Machine-learning estimates, not calculations

β-Si3N4, Ag-on-Si substitution in the first coordination shell of Zr substituting for Si by surrogate HSE06 → charge-conserving binding energy for Ag_Si(-1) + Zr_Si(0) → Ag_Si–Zr_Si(-1) 0.49 eV
molybdenite (MoS2) [P63/mmc], Nb-on-Mo substitution and a single Nb atom replacing Mo on neighbouring sites by surrogate HSE06 → binding energy (positive if they attract) (between neutral defects) -0.53 eV
4H-SiC, Cl substituting for Si next to Y on the Si site by estimated HSE06 → reaction energy gain for Cl_Si(+1) + Y_Si(-1) → Cl_Si–Y_Si(0) 1.16 eV
cubic Sc2O3, vanadium interstitial defect complexed with substitutional Br on the O site by estimated DFT-HSE06 → binding energy (positive if they attract) (Br_O(0) + vanadium_i(0) → Br_O–vanadium_i(0)) 0.75 eV